Output of a DFT surrogate:

Task: estimate the ML-r2SCAN+U result for MnAuF6 in C2/c (at 300 K).
Answer: isotopically pure lattice thermal conductivity 2.21 W/(m K)

Task: estimate the ML-r²SCAN result for ZrSc2ZnS2F8 in P3m1 (at 300 K).
Answer: isotopically pure lattice thermal conductivity 3.11 W/(m K)

Task: estimate the ML-r²SCAN result for LiGa(CO3)2 in R-3 (absolute temperature 300 K).
Answer: isotopically pure lattice thermal conductivity 5.8 W/(m K)

Q: What does ML-r²SCAN give for NaAsTeO5 in P-1 (absolute temperature 300 K)?
A: The isotopically pure lattice thermal conductivity is 2.14 W/(m K).